At the ML-r2SCAN, quasi-harmonic to first order level, monoclinic CoFe3P4 (space group C2/m) shows a r2SCAN-calculated average linear thermal expansivity at T = 300 K of 8.5 ppm/K.